# Surrogate-model predictions for possibly hypothetical materials

When RaV(AsO4)2 in C2/m, #12 is calculated with ML-r2SCAN+U, the band gap pressure coefficient is 0 meV/GPa.
We ran ML-HSE06 on Cu2CdB2O6 in P2_1/c, #14 and found that its estimated minimum direct band gap is 3.8 eV.
We ran ML-r²SCAN on Zr55Cu45 glass (remark: a learned potential made the glass) and found that its average bond length is 2.95 Å.
We ran ML-r²SCAN on Sr6Ge2O in Fm-3m and found that its Poisson's ratio is 0.19.
When an O interstitial (O_{i}) in dicalcium silicate in Pnma, #62 (at the chemical potential limit most favorable to the defect) is calculated with ML-r2SCAN with HSE06 band edges (remark: further charges may be stable), the defect formation energy at the valence band maximum (q = +1) is 1.3 eV.
We ran ML-r²SCAN on Hf3Mn2V in P4/mmm, #123 and found that its imaginary part of the interband dielectric function at 0.5 eV is 54.
When HfCo4Ru in C2, #5 is calculated with ML-r²SCAN, the imaginary part of the interband dielectric function at 0.75 eV is 73.
We ran ML-r2SCAN+rVV10 shifted to the HSE06 gap on Se28H22Br4O2 in P-1 and found that its optical birefringence at 589 nm is 0.8.
We ran ML-r²SCAN on YbMgTaNi5Ru2 in P1 and found that its sound velocity v_T (shear mode) is 2.5 km s⁻¹.
When PaCo2Zn in Fm-3m, #225 is calculated with ML-r²SCAN, the localized surface plasmon resonance quality factor −ε_1/ε_2 at 633 nm is 0.0.
We ran ML-r²SCAN on CoSi15Al4 in P4/mmm, #123 and found that its electrical resistivity times electron mean free path (ρ·λ) for transport along the best axis is 23 ×10⁻¹⁶ Ω m².
We ran ML-r²SCAN on BaVNiP2 in I-4m2, #119 and found that its lowest of the three principal unscreened plasma energies is 1.3 eV.